cubic calcium phosphide in No. 230
functional: ML-DFT-r2SCAN
static dielectric constant: 11.9

triclinic Li₂Zr₅Fe₂SnS₁₂ in No. 2
functional: ML-r2SCAN and HSE06
static dielectric constant: 30.4

triclinic Ge₃AsPb₄S₈ in No. 1
functional: ML-r2SCAN and r2SCAN+rVV10
static dielectric constant: 30.8

BP3N6 in Pnna
functional: ML-DFT-r2SCAN
static dielectric constant: 8.1

tetragonal Rb₂VMo₄PO₁₆ in No. 82
functional: ML-DFT-HSE06
static dielectric constant: 8.0

monoclinic FeMo₂S₄ in No. 15
functional: ML-r2SCAN and r2SCAN+rVV10
static dielectric constant: 19.7

La3InO6 in Cmc21
functional: ML-r2SCAN and HSE06
static dielectric constant: 17.3

orthorhombic Rb₂PdSb₂ in No. 63
functional: ML-DFT-r2SCAN
static dielectric constant: 12.6

tetragonal CaGaAlO₄ in No. 125
functional: ML-r2SCAN and r2SCAN+rVV10
static dielectric constant: 9.9

ScGaN2 in R-3c
functional: ML-DFT-HSE06
static dielectric constant: 29.2

rhombohedral Ge₃Sb₆Ir₂Rh₄Se₉ in No. 148
functional: ML-r2SCAN+rVV10
static dielectric constant: 24.8

rhombohedral CaFe₂O(BO₃)₂ in No. 155
functional: ML-r2SCAN+U and HSE06
static dielectric constant: 6.6

rhombohedral Bi₂SnTe₄ in No. 166
functional: ML-r2SCAN and r2SCAN+rVV10
static dielectric constant: 142

triclinic Mg₅Ge₃O₁₁ in No. 2
functional: ML-r2SCANh
static dielectric constant: 7.7

trigonal calcium titanate in No. 150
functional: ML-DFT-r2SCAN
static dielectric constant: 54.6

Cs6SrZn2Te6 in P42/mmc
functional: ML-r2SCANh
static dielectric constant: 8.3

trigonal cesium aluminum molybdate in No. 164
functional: ML-r2SCAN and PBEsol+U
static dielectric constant: 6.54

tetragonal Ti₂Ni₂AlSb in No. 122
functional: ML-r2SCAN and r2SCAN+rVV10
static dielectric constant: 27.9

monoclinic Zr₃TeO₈ in No. 4
functional: ML-DFT-r2SCAN
static dielectric constant: 24.7

tetragonal Ge₂Se₅ in No. 142
functional: ML-r2SCAN and r2SCAN+rVV10
static dielectric constant: 8.4

trigonal LiCaAsO₄ in No. 159
functional: ML-DFT-r2SCAN
static dielectric constant: 7.6

triclinic AgGePH₂PtSe₈ in No. 1
functional: ML-r2SCANh
static dielectric constant: 9.4

rhombohedral Sr₂CaSb₂ in No. 148
functional: ML-HSEsol
static dielectric constant: 13.8

triclinic C₁₆H₁₂CdN₁₀S₂ in No. 2
functional: ML-DFT-r2SCAN
static dielectric constant: 4.43